Learned estimates of DFT results for known or invented materials:

formula, symmetry, case, method, remark, result
Sc7PoTe5, Cmcm, "Sc and Po on each other's sites, charge: 0", ML-DFT (r2SCAN), -, energy to exchange two nearby atoms 2.8 eV
AlN (000-1) with a Mo2B overlayer, -, -, ML-r2SCAN with HSE06 band edges, this method failed a lab check, electron barrier 2.3 eV
Rb8Cr3TeO16, Pm, "neutral V_{O}, oxygen-rich environment", ML-r2SCAN+U, -, formation energy 1.4 eV
MoS2 monolayer covered by Sc0.7Al0.3O1.5, -, -, ML-r2SCAN with hybrid band edges, a learned potential made the glass; this method failed a lab check, electron barrier 2.8 eV